- AuKCO₃ (#73): ML-HSE06 optical permittivity ε_opt 2.98
- Rb2Ba5Mg3Nb6O24 (P4/mmm): ML-r²SCAN optical permittivity ε_opt 4.56
- GaHg₂LiS₄ (#82): ML-r²SCAN r2SCAN electronic dielectric constant 6.35
- Ta2PO7Cl (Cmmm): ML-HSE06 optical permittivity ε_opt 3.82
- BaSi2O5 (Pbam): ML-r²SCAN optical permittivity ε_opt 3.24
- MgSrB₂O₅ (#61): ML-r²SCAN r2SCAN electronic dielectric constant 2.76
- ZrMg₄N₄ (#2): ML-r2SCANh optical permittivity ε_opt 5.19
- Bi₃Zn₂MgF₁₅ (#2): ML-HSE06 optical permittivity ε_opt 2.66